README: all listed values are machine-learned estimates of what the stated method would give and should not be cited as calculations or measurements. Some random noise has been added.

Estimated total neutral-cluster binding energy for a vacant site bordered by three Zn and one S in substitutional positions in germanium (ML-predicted HSE06): 5.12 eV.
Entry for C occupying one O site as a nearest neighbour of one Fe atom in place of a host Mg atom in rock-salt MgO (remark: all defects neutral): ML-predicted HSE06 pair binding energy = about 5.2 eV.
Based on ML-predicted r2SCAN+rVV10, the relaxed separation energy per unit area for the Os(0001)/MoN(10-10) (δ-MoN structure) junction incorporating 1.3e15 B atoms per square centimetre (remark: this method has passed no lab check, and failed one on pairs that react) is estimated at 3.3 J/m2.
The ML-predicted HSE06 prediction for the pair binding strength (energy by which the neutral pair lies below its separate neutral constituents) of the Sn-on-Si substitution directly beside an empty Si lattice site in α-quartz SiO2 is 2.2 eV.
Modelling the nearest-neighbour pair of the Nb-on-Y substitution and a vacant O site in Y2O3 (Ia-3) with ML-predicted HSE06, one finds that the association energy (energy released on pairing, with all species neutral) is about 0.3 eV.
The ML-predicted HSE06 functional places the defect-pair binding energy for the nearest-neighbour pair of Na at an interstitial site and Bi occupying one Si site in β-Si3N4 (remark: all defects neutral) at about 1.2 eV.
Within the ML-predicted HSE06 approximation, the trapping energy (energy released when the neutral cluster binds one more neutral interstitial) for the complex formed when an interstitial Mn atom joins a vacancy decorated with two B on adjacent substitutional sites in Si (Fd-3m) takes the value 3.66 eV.
Applied to the Ag(111)/Ti-ended Mn5Si3-type Ti5Si3(0001) interface with 2.1e14 Si atoms per square centimetre (remark: not checked against measurements), ML-predicted r2SCAN gives the relaxed separation work (lower of the values for leaving the impurity on the film or on the substrate) as 1.6 J/m².
Property: work of separation (relaxed separated slabs minus the joined interface, per unit area, with the impurity on its preferred side); system: the Pt(111)/B-ended ReB2(0001) (rhenium diboride structure) interface after the addition of C at a coverage of 3/4 ML (remark: not checked against measurements); ML-predicted r2SCAN value: 1.5 J/m².
